# Approximate values from a learned model for possibly hypothetical materials (not calculations)

[ML-r²SCAN] Fe3Zr on an amorphous HfO2 substrate, interfacial oxygen 4.5 nm⁻² (remark: a learned potential made the glass; this method failed a lab check): effective work function = 4.0 eV